Surrogate-model predictions

Compound & Theory & W_sep [J/m^2] \\
\hline
P-6m2 LiPd(10-10)/Fm-3m TiN(100) interface & ML-r2SCAN+rVV10 & 1.97 \\
Fm-3m TaN(100)/R-3m Bi4Se3(0001) interface & ML-r2SCAN+rVV10 & 1.24 \\
Pnma GeS(001)/I4/mmm Ba2ZrS4(001) interface & ML-r2SCAN+rVV10 & 0.47 \\
Pm-3m ScPt(110)/P6_3/mmc Sr(10-10) interface & ML-r2SCAN+rVV10 & 1.44 \\